Estimates for ideal, clean interfaces

According to ML-estimated r²SCAN+rVV10, I41/amd Sn(110) on I4/mmm CaO2(001) (remark: this method failed a lab check: work of separation) has a work per unit area to separate the interface into two free surfaces of 1.36 J/m2.
According to ML-estimated r²SCAN+rVV10, a c-BN(110)/hafnium oxide (010) (Pbca) stack has a work per unit area to separate the interface into two free surfaces of 1.57 J/m2.
According to ML-estimated r²SCAN+rVV10, a tantalum dioxide (101)/molybdenum diselenide (0001) stack (remark: this method failed a lab check: work of separation) has a work per unit area to separate the interface into two free surfaces of 0.62 J/m2.
According to ML-estimated r²SCAN+rVV10, a tantalum(110) coating on rutile-type iridium oxide (110) (remark: this method has passed no lab check, and failed one on pairs that react) has a reversible work per unit area to separate the interface into two free surfaces of 4.99 J/m2.
According to ML-estimated r²SCAN+rVV10, P6422 TaSi2(0001) on P-3m1 PtTe2(0001) has a work per unit area to separate the interface into two free surfaces of 1.22 J/m2.
According to ML-estimated r²SCAN+rVV10, a lead(111) coating on rutile-type zinc fluoride (110) (remark: this method failed a lab check: a work of adhesion's change between two substrates) has a reversible work per unit area to separate the interface into two free surfaces of 0.43 J/m2.
According to ML-estimated r²SCAN+rVV10, a ScRh3(100)/Ti5Se4(100) stack has a work per unit area to separate the interface into two free surfaces of 2.79 J/m2.
At the ML-estimated r²SCAN+rVV10 level, a tantalum monoboride (010)/tetragonal zirconia(001) stack (remark: this method failed a lab check: work of separation) shows a work per unit area to separate the interface into two free surfaces of 2.99 J/m2.